1. ZnMg₂YH₂O₆ in C2, no. 5, interchange of one Mg atom and one Y atom, charge: 0: ML-DFT (r2SCAN) energy cost of swapping two nearby atoms 0.53 eV
2. Pt₃CoFe₄ in I4/mmm, no. 139: ML-DFT (r2SCAN) Drude plasma frequency 5.90 eV
3. CsAs₂Se₃ in Pnma, no. 62, point defect F_Se: ML-hybrid DFT (HSE06) (remark: further charges may be stable) (+/0) charge transition level above the VBM 1.34 eV
4. PtTi₄H₂ in Cmcm, no. 63: ML-DFT (r2SCAN) Drude plasma frequency 2.83 eV
5. a-Si₀.₆₅Zr₀.₃₅Ox: ML-DFT (r2SCAN) (remark: a learned potential made the glass) zero-frequency dielectric constant 7.6
6. amorphous Ta91Al5Si4 oxide: ML-DFT (r2SCAN) (remark: a learned potential made the glass) zero-frequency dielectric constant 17.0
7. C₂₈H₂₀N₂O₄ in P-1, no. 2: ML-hybrid DFT (HSE06) estimated band-gap energy 2.85 eV
8. Pt2Te3 in R-3m: ML-hybrid DFT (HSE06) estimated band-gap energy 0.00 eV
9. AlGaSb (Al content 68.75%)–AlGaSb (Al content 25%) heterointerface grown on In₀.₈₇₅Al₀.₁₂₅As(001): ML-HSE06+SOC (remark: this method failed a lab check) ΔEc (Al₀.₂₅Ga₀.₇₅Sb relative to Al₀.₆₈₇₅Ga₀.₃₁₂₅Sb) -0.10 eV
10. Ge₅Si₇As₂ in P3m1, no. 156, point defect V_As, growth conditions giving the lowest defect formation energy: ML-r2SCAN with HSE06 band edges (remark: further charges may be stable) formation energy with the Fermi level at midgap 2.56 eV
11. Pd₅Mg₆ (123) surface in Immm, no. 71: ML-DFT (r2SCAN) surface energy σ 1.11 J/m2
12. F-43m GaSb(110) on P63/mmc Li3As(0001): ML-r2SCAN+rVV10 with HSE06 band edges ΔEv (GaSb relative to Li₃As) 0.31 eV
13. K₄BN₂Cl in Cmmm, no. 65: ML-DFT (r2SCAN) E_f -0.94 eV/atom
14. ZnTi₂N (100) surface in C2/m, no. 12: ML-DFT (r2SCAN) WF 3.96 eV
15. BaZnGa2 in Cmcm: ML-DFT (r2SCAN) estimated band-gap energy 0.00 eV
16. TiGeO₄ in I4₁/a, no. 88, point defect Oᵢ, growth conditions giving the lowest defect formation energy: ML-r2SCAN with HSE06 band edges (remark: further charges may be stable) formation energy with the Fermi level at midgap 3.79 eV
17. AlIn₂As₃ in I-4m2, no. 119: ML-DFT (r2SCAN) hole eff. mass 0.43 m_0
18. Tl₆Al₇Na₄SbS₁₇ in P2₁2₁2₁, no. 19: ML-hybrid DFT (HSE06) estimated band-gap energy 2.55 eV
19. CuRh₃Pd₂ in P-3m1, no. 164: ML-DFT (r2SCAN) rigidity modulus 90 GPa
20. Be₄ZnO₅ in Imm2, no. 44: ML-hybrid DFT (HSE06) high-frequency dielectric constant ε∞ 3.12
21. CdErCsSe₃ in Cmcm, no. 63, point defect Bi_Se: an ML model of the study of a defect (r2SCAN+rVV10, against HSE06's band edges) (remark: further charges may be stable) E_f(defect) at EF = (EV + EC)/2 for the most favorable chemical potentials 1.51 eV
22. TcTa₃YLi₃O₁₃ in Pnc2, no. 30: ML-DFT (r2SCAN) hole eff. mass 7.8 m_0
23. ferroelectric orthorhombic ZrO₂, point defect Al_Zr: ML-hybrid DFT (HSE06) (remark: further charges may be stable) (0/−) charge transition level above the VBM 0.97 eV
24. K₂ZnZr₂F₁₂·6H₂O in P2₁/c, no. 14: ML-hybrid DFT (HSE06) estimated band-gap energy 7.63 eV
25. Rh₆Fe in C2/m, no. 12: ML-DFT (r2SCAN) rigidity modulus 136 GPa
26. CdBa₂Se₃ in Pnma, no. 62: ML-r2SCAN and r2SCAN+rVV10 high-frequency dielectric constant ε∞ 5.66
27. Rh₈Pd₅Ni₁₅ in Im-3m, no. 229: ML-DFT (r2SCAN) estimated band-gap energy 0.00 eV
28. Y3Cr2Ga6 in Pmmn, (001) surface: ML-DFT (r2SCAN) WF 3.37 eV
29. NbTe₂/Ge(100) interface: ML-r2SCAN with HSE06 band edges (remark: this method failed a lab check) n-type Schottky barrier height 0.56 eV
30. Co₂DyP₂ in I4/mmm, no. 139: ML-DFT (r2SCAN) bulk modulus B 165 GPa
31. a-Zn₀.₆₃La₀.₂Sn₀.₁₇O₁.₂₇: ML-r2SCAN+rVV10 (remark: a learned potential made the glass) formation energy E_f -2.07 eV/atom
32. amorphous In52Ga30Sn18 oxide: ML-r2SCAN+rVV10 (remark: a learned potential made the glass) elastic modulus (E) 115 GPa